# Estimates from a network trained on simulations for possibly hypothetical materials

compound  space group  functional  B_0 [GPa]
tetragonal HfSb₂Pd₉  P4/mmm, No. 123  ML-r2SCAN  167
trigonal Hf₅Ti₁₂C₁₁N₄  P-31m, No. 162  ML-r2SCAN  237
cubic CuPd₅Se₈  F-43m, No. 216  ML-r2SCAN  92
YTiTaO6  R3  ML-r2SCAN  169
tetragonal CaCrGe₂  P4/mmm, No. 123  ML-r2SCAN  63
Nb3Fe3Sb2  R32  ML-r2SCAN  150
trigonal Zr₅NiTe₂S₈  P-3m1, No. 164  ML-r²SCAN+D4  43.5
tetragonal ordered Hf₀.₄Ti₀.₆CuAg₂S₄  I4/mmm, No. 139  ML-r2SCAN  76